# Machine-learning estimates for materials that may not exist (not simulated directly)

triclinic Bi$_{5}$S$_{7}$W$_{4}$ [P1] by ML-r2SCAN+U shifted to the HSE06 gap → direct absorption onset at α = 1 μm⁻¹ 0.81 eV
cubic SiC$_{2}$N$_{4}$(100) with a tetragonal BaTe$_{2}$(112) overlayer by ML-r2SCAN+rVV10 → closest atomic contact across the interface 2.46 angstrom
orthorhombic Hf$_{5}$LaRh$_{2}$ [Immm] by ML-DFT-r2SCAN → best-axis ρλ 12.6 ×10⁻¹⁶ Ω m²
cubic Hf$_{4}$Se$_{8}$Zn [F$\bar{4}$3m] by ML-r2SCAN+rVV10 → optical dielectric constant (real part, 633 nm) 7.8
orthorhombic MnZr$_{3}$ [Cmcm] by ML-DFT-r2SCAN → density of electronic states at ε$_{F}$ 0.92 per eV per atom
Os(0001) on YAlO3(100) (orthorhombic perovskite structure) by ML-r2SCAN+rVV10 (remark: this method failed a lab check) → contact angle 126 °
monoclinic As$_{6}$Cr$_{3}$O$_{25}$Sn [Pm] by ML-DFT-r2SCAN → estimated V(∂E$_{g}$^dir/∂V) -0.55 eV
monoclinic In$_{2}$S$_{5}$ [C2/m], arsenic-for-sulfur substitution by ML-r2SCAN+rVV10, against HSE06's band edges → deepest defect energy level (above the VBM or below the CBM, whichever is closer) 0.80 eV
Cu(111)/LiYF$_{4}$(101) stack by ML-r2SCAN+rVV10 (remark: this method failed a lab check) → contact angle 140 °
orthorhombic BaP$_{10}$ [Cmc2$_{1}$] by ML-DFT-r2SCAN → max. longitudinal piezo coefficient d 6.5 pC/N
Hf2W3Ru [R-3m] by ML-DFT-r2SCAN → degree of transport spin polarisation -4 %
trigonal O$_{11}$PbS$_{2}$W$_{2}$ [P$\bar{3}$m1] by ML-r2SCAN+rVV10 → electron effective mass for density of states calculations 3.8 m₀